Estimates for ideal, clean interfaces

AlGaAs$_{2}$(001) [zincblende (100)] on a Ca$_{3}$Ti$_{2}$O$_{7}$(100) substrate was studied in surrogate r2SCAN+rVV10, where its work of separation equals 1.24 J/m². Ta$_{4}$AlC$_{3}$(0001) on a TaC(100) substrate was studied in surrogate r2SCAN+rVV10, where its work of separation equals 3.68 J/m². Mo$_{3}$Ga(110) on a RuAs$_{2}$(010) substrate was studied in surrogate r2SCAN+rVV10 (remark: this method failed a lab check: work of separation), where its work of separation equals 3.23 J/m². TaSi$_{2}$(0001) on a NaInSe$_{2}$(01-12) substrate was studied in surrogate r2SCAN+rVV10 (remark: this method failed a lab check: work of separation), where its work of separation equals 1.01 J/m². Pt(111) on a NbGe$_{2}$(10-11) substrate was studied in surrogate r2SCAN+rVV10, where its work of separation equals 3.88 J/m². Within surrogate r2SCAN+rVV10, Hf$_{5}$Ge$_{3}$(0001) on a Ta$_{2}$C(10-10) substrate is found to have a work of separation of 4.8 J/m². Within surrogate r2SCAN+rVV10, P-3m1 Ba3MgNb2O9(11-20) on Pm-3m CsCl(110) is found to have a work of separation of 0.78 J/m². NdGa$_{2}$(10-11) on a cubic HfO$_{2}$(110) substrate was studied in surrogate r2SCAN+rVV10 (remark: this method failed a lab check: work of separation), where its work of separation equals 1.46 J/m².